Estimated by a model fitted to DFT

At the surrogate r2SCAN+rVV10 level, NdMg2(111) grown on PtTe(0001) shows a work of separation W_sep of 2 J/m². At the surrogate r2SCAN+rVV10 level, TiN(001) on RuO2(110) (rutile structure) (remark: this method has passed no lab check, and failed one on pairs that react) shows a work of separation W_sep of 2.69 J/m². At the surrogate r2SCAN+rVV10 level, Ba3SnO(100) grown on NaAlF4(010) (remark: this method failed a lab check: work of separation) shows a work of separation W_sep of 0.61 J/m². At the surrogate r2SCAN+rVV10 level, CuBSe2(101) grown on Cu2CdGeS4(010) shows a work of separation W_sep of 0.46 J/m². According to surrogate r2SCAN+rVV10, YPd3(111) grown on Pd2Si(0001) has a work of separation W_sep of 3.03 J/m². According to surrogate r2SCAN+rVV10, Pnma TiSi(210) on Pbca HfO2(010) (remark: this method failed a lab check: work of separation) has a work of separation W_sep of 1.85 J/m². According to surrogate r2SCAN+rVV10, Tc(10-10) grown on tetragonal BaTiO3(110) (remark: this method failed a lab check: work of separation) has a work of separation W_sep of 1.63 J/m². At the surrogate r2SCAN+rVV10 level, the Sb(0001)/rock salt-type KBr(001) interface (remark: this method failed a lab check: a work of adhesion's change between two substrates) shows a work of separation W_sep of 0.21 J/m². According to surrogate r2SCAN+rVV10, Im-3m W(110) on Fd-3m C(100) (remark: this method failed a lab check: work of separation) has a work of separation W_sep of 5.3 J/m². According to surrogate r2SCAN+rVV10, Ni2Ge(100) grown on NiGe(001) has a work of separation W_sep of 2.41 J/m². At the surrogate r2SCAN+rVV10 level, I4/mcm Co2B(110) on Fm-3m LaS(100) shows a work of separation W_sep of 2.35 J/m². According to surrogate r2SCAN+rVV10, Fddd TiGe2(010) on Pna21 LiB3O5(210) (remark: this method failed a lab check: work of separation) has a work of separation W_sep of 0.72 J/m². At the surrogate r2SCAN+rVV10 level, NbC(100) grown on Pd3S(110) shows a work of separation W_sep of 2.18 J/m². At the surrogate r2SCAN+rVV10 level, YbPd(110) grown on Sm2O2S(0001) (remark: this method failed a lab check: work of separation) shows a work of separation W_sep of 1.32 J/m². At the surrogate r2SCAN+rVV10 level, Ir4Si5(001) grown on Cu2CdGeTe4(001) (remark: this method failed a lab check: work of separation) shows a work of separation W_sep of 1.4 J/m². According to surrogate r2SCAN+rVV10, Re(10-11) grown on ZrH2(101) has a work of separation W_sep of 3.81 J/m².